Crystal, Functional, Shortest distance across [Å]
"Pm-3m CoAl(100) on I4/mmm MoSi2(101), fit 3", ML-r2SCAN+rVV10, 2.14
film of Bi3Se4(0001) on MgO(100), ML-r2SCAN+rVV10, 3.13